compound  space group  functional  remark  result
HfTi7Sn3GeC4  P1  ML-r2SCAN  -  lowest plasma frequency 2.34 eV
Hf4C3N  Pm-3m, no. 221  ML-r2SCAN  -  density 13.0 g/cm³
C (0001) [P63/mmc]/Li3As (10-10) [P63/mmc] interface, lattice match 3  -  ML-r2SCAN+rVV10 with HSE06 band edges  this method failed a lab check  hole barrier 0.11 eV
C6H6YCl2N2O  Pc, no. 7  ML-r2SCAN+rVV10 and r2SCAN  -  electron polaron mass 10.7 m_e